# Neural-network predictions for real and hypothetical materials (not simulated directly)

Task: estimate the ML-r2SCAN+rVV10 with HSE06 band edges result for C40 TaGe2(0001) on a hexagonal WSe2(0001) substrate (remark: this method failed a lab check).
Answer: n-type Schottky barrier height 0.50 eV

Task: estimate the ML-r2SCAN+rVV10 result for Bi2InO2S2Cl (I4mm).
Answer: estimated energy gap 1.20 eV